Calculated results with some random noise added

| formula | space group | case | functional | remark | result |
|---|---|---|---|---|---|
| monoclinic ZrO2 | - | Al_Zr substitutional defect with the C_O substitutional defect as its nearest neighbour | approximate HSE06 | - | binding energy in the neutral charge state 3.39 eV |
| InGaZnO4 | P2/m | Si on the Ga site paired with the Ga vacancy, an ordered alloy | approximate HSE06 | Si_Ga–v_Ga can rearrange into a lower defect; the host may rearrange around v_Ga(0); v_Ga can rearrange into a lower defect | complex binding energy with E_F at mid-gap 1.12 eV |
| alpha-SnO | P4/nmm | F_O-In_Sn pair | approximate HSE06 | - | Fermi-level-dependent binding energy at the valence band's top 0.53 eV |
| silicon | - | nearest-neighbor pair of Sn at a Si site and Sb on the Si site | approximate HSE06 | - | reaction energy gain for Sb_Si(+1) + Sn_Si(0) → Sb_Si–Sn_Si(+1) -0.09 eV |
| α-Al2O3 | R-3c | carbon substituting for oxygen paired with titanium replacing an aluminum atom | approximate HSE06 | - | energy released by the reaction C_O(-1) + Ti_Al(0) → C_O–Ti_Al(-1) 1.93 eV |
| monoclinic HfO2 | - | Sn_Hf-N_i pair | approximate HSE06 | N_i can rearrange into a lower defect | energy gain upon Sn_Hf(0) + N_i(+3) → Sn_Hf–N_i(+3) 0.43 eV |
| zinc-blende GaAs | - | nearest-neighbour configuration of substitutional Se on the As site and N substituting for As | approximate HSE06 | - | binding energy with the Fermi level at mid-gap -0.2 eV |
| zinc-blende BAs | - | Be-on-B substitution and substitutional Be on the B site side by side | approximate HSE06 | - | binding energy of the 0 complex -0.19 eV |